Machine-learning estimates, not calculations

crystal & symmetry & system & method & binding energy (positive if they attract) (As_Hf(-3) + Mo_Hf(-2) → As_Hf–Mo_Hf(-5)) [eV] \\
\hline
orthorhombic hafnium oxide (HfO2) & Pca21, no. 29 & As_{Hf}-Mo_{Hf} associate & estimated DFT-HSE06 & -0.2 \\